Estimates, from a fitted model

For each compound: ML-estimated Poisson's ratio; ML-estimated Young's modulus E [GPa]
yttrium rhodium manganese antimonide (YRh0.27Mn0.73Sb3): 0.28 87
titanium arsenide (Ti3As4): 0.23 159
Ho3PO7: 0.30 178
CsYN5Ti: 0.29 91
sodium aluminum bromide (Na3AlBr6): 0.29 19.2
Tm0.95Tb0.05 intermetallic: 0.23 70
sodium thallium sulfide (Na3Tl4S4) (Pbam, no. 55): 0.28 29.5
Fe2CuS4N4: 0.27 74
O4Ta: 0.27 95
RhMg2 intermetallic: 0.27 100
samarium magnesium phosphide (SmMg5P2): 0.23 86
KTeH12N3.94As0.06: 0.30 18.6
zinc mercury selenide (Zn0.06Hg0.94Se): 0.36 39.9
Cr0.49Mo0.51B2: 0.22 441
Br3H12KN2: 0.28 20.0
erbium tantalum carbide (Er0.1Ta0.9C0.99): 0.22 472
NZr2: 0.29 220
Zr2AlC0.6N0.4: 0.21 238
Ti5.2Zr0.8AlSiC4: 0.19 315
CuNbV intermetallic: 0.33 177
TbFe5Ge3S15: 0.28 68
Y2AsZr: 0.27 104
PV2: 0.28 285
Mo5GeBi2: 0.31 194